# Learned estimates of DFT results for possibly hypothetical materials (not calculations)

Calculations on a neutral copper vacancy in Ir2Mg12Cu7 [P-6] (μ_Cu at the Cu-rich limit) with ML-DFT (r2SCAN) yield a defect formation energy (no ionic relaxation) of 0.65 eV.
Calculations on Rb3Al(PO4)2 [P-3m1] with ML-r2SCAN shifted to the HSE06 gap yield a Δn(589 nm) of 0.0081.
With ML-DFT (r2SCAN), we obtain for ZrGaSi [Cmcm] a longitudinal wave velocity of 6.13 km s⁻¹.
Calculations on Ti8S4CO3 [P-3m1] with ML-DFT (r2SCAN) yield a volume-specific absorption cross-section σ_abs/V of a small sphere in H₂O (400–700 nm) of 25.7 μm²/μm³.
With ML-DFT (r2SCAN), we obtain for Sr2AuSb3 [Cm] a lowest-energy plasmon of 12.1 eV.
With ML-r2SCAN+rVV10 with HSE06 band edges, we obtain for LiAlGe(110) (F-43m) on top of TlBr(110) (Pm-3m) an electron barrier from the substrate into the film of 0.73 eV.
Calculations on SrCaMgP2 [Cmc21] with ML-r2SCAN+rVV10 shifted to the HSE06 gap yield an estimated optical absorption onset relative to E_g of 0.526 eV.
Calculations on the AlP/In0.0625Al0.6875Ga0.25As0.0625P0.75Sb0.1875 heterojunction, pseudomorphic on GaAs(110) with ML-HSE06 with spin–orbit coupling yield an estimated bandgap of the second layer of 1.71 eV.
With ML-r2SCAN+rVV10 and r2SCAN, we obtain for Ba6N2Te3 [I4/mmm] a total integrated IR intensity of 7635 km/mol.
With ML-r2SCAN+rVV10, we obtain for Bi6SiTe10 [R-3m] an elastic constant C12 of 18 GPa.
Calculations on hafnium replacing tantalum in strontium bismuth tantalate (SrBi2Ta2O9) [Cmc21] with ML-r2SCAN, against HSE06's band edges yield a trap depth of the deepest defect level, relative to the nearest band edge of 0.78 eV.
Calculations on Nb3Zn2Pt4W3 [Cmmm] with ML-DFT (r2SCAN) yield a net spin moment of 0.000 μB/atom.
Calculations on La2ThO5 [Pnma] with ML-DFT (r2SCAN) yield a phonon contribution to the Helmholtz free energy (T = 50 K) of 49.2 meV/atom.
With ML-DFT (r2SCAN), we obtain for Ca2NpO2(PO4)2 [C2/m] a spacing between the uppermost valence band and the next one of like spin of 0.298 eV.
Calculations on RbTbP4O12 [C2/c] with ML-DFT (r2SCAN) yield a total integrated IR intensity of 13133 km/mol.
With ML-DFT (r2SCAN), we obtain for Sc3Ta5B18 [R32] a width of the hyperbolic region of 0.000 eV.